Formula & Space group & Case & Method & Remark & Result \\
\hline
cubic Nb & Im-3m & dilute Ag dopant & ML-r2SCAN meta-GGA & - & heat of solution from its element 0.70 eV \\
(112) orthorhombic Sm$_{2}$Ag$_{3}$SeF$_{7}$ surface & Pmm2 & - & ML-r2SCAN meta-GGA & - & surface energy 0.51 J/m2 \\
trigonal Mg$_{3}$Si$_{2}$O$_{5}$Cl$_{4}$ & P31m & - & ML-r²SCAN+U and HSE06 & - & static dielectric constant 5.17 \\
(001) tetragonal Mo$_{5}$N$_{6}$ surface & P4/mmm & - & ML-r2SCAN meta-GGA & - & work function 4.54 eV \\
rhombohedral ThMg$_{3}$Ru$_{4}$ & R-3m & - & ML-r2SCAN meta-GGA & without LO-TO splitting & highest zone-center phonon frequency 308 cm-1 \\
hexagonal V$_{2}$AlC(0001)/rhombohedral YOF(0001) interface & - & - & ML-r²SCAN+rVV10 with HSE06 band edges & this method failed a lab check & electron barrier 2.01 eV \\
Fm-3m Pd(111) on R-3m B6O(0001) & - & - & ML-r²SCAN+rVV10 with HSE06 band edges & this method failed a lab check & electron barrier 0.70 eV \\
monoclinic Be$_{5}$Si$_{2}$N$_{6}$ & C2/m & absolute temperature 300 K & ML-r2SCAN meta-GGA & - & isotopically pure lattice thermal conductivity 58 W/(m K) \\